Estimated by a model fitted to DFT

We ran ML-predicted r2SCAN+rVV10 on Co2FeAl(100) covered by LaTe(100) and found that its ideal work of separation (W_sep) is 2.37 J m⁻².

We ran ML-predicted r2SCAN+rVV10 on Ca4Sb2O(001) covered by ScRh3(100) (remark: this method failed a lab check: work of separation) and found that its ideal work of separation (W_sep) is 1.91 J m⁻².

When Lu(0001) covered by Mo2N(001) is calculated with ML-predicted r2SCAN+rVV10, the ideal work of separation (W_sep) is 3.55 J m⁻².

We ran ML-predicted r2SCAN+rVV10 on P-3m1 SiTe2(10-10) on P63/mmc V2AlC(0001) and found that its ideal work of separation (W_sep) is 3.16 J m⁻².

We ran ML-predicted r2SCAN+rVV10 on Nb2O5(100) covered by BaI2(101) and found that its ideal work of separation (W_sep) is 0.48 J m⁻².

We ran ML-predicted r2SCAN+rVV10 on Ac(110) covered by YGe(111) and found that its ideal work of separation (W_sep) is 1.42 J m⁻².

When Ta2Ni(110) covered by Rh(100) is calculated with ML-predicted r2SCAN+rVV10, the ideal work of separation (W_sep) is 6.24 J m⁻².

When Tl(10-11) covered by LaZn(110) is calculated with ML-predicted r2SCAN+rVV10, the ideal work of separation (W_sep) is 1.36 J m⁻².

When Na3As(0001) covered by ZrS2(0001) is calculated with ML-predicted r2SCAN+rVV10, the ideal work of separation (W_sep) is 0.56 J m⁻².

When Fm-3m Co(100) on R-3m SrZrN2(10-14) is calculated with ML-predicted r2SCAN+rVV10 (remark: this method failed a lab check: work of separation), the ideal work of separation (W_sep) is 1.17 J m⁻².

When P63/mmc Cr2AlC(0001) on Cmcm Y3Ge4(001) is calculated with ML-predicted r2SCAN+rVV10, the ideal work of separation (W_sep) is 3.33 J m⁻².

When tetragonal YSi2(001) covered by Mo3Ge(100) is calculated with ML-predicted r2SCAN+rVV10, the ideal work of separation (W_sep) is 3.46 J m⁻².

We ran ML-predicted r2SCAN+rVV10 on R-3m CdCN2(01-12) on R-3 BaSnF6(11-20) and found that its ideal work of separation (W_sep) is 0.51 J m⁻².

When ZnCN2(110) covered by Sr2B2O5(100) is calculated with ML-predicted r2SCAN+rVV10, the ideal work of separation (W_sep) is 0.98 J m⁻².

When CsH(100) covered by Mo5Si3(100) is calculated with ML-predicted r2SCAN+rVV10 (remark: this method failed a lab check: work of separation), the ideal work of separation (W_sep) is 1.18 J m⁻².

We ran ML-predicted r2SCAN+rVV10 on Lu2Ti2O7(110) covered by KZnF3(110) and found that its ideal work of separation (W_sep) is 1.02 J m⁻².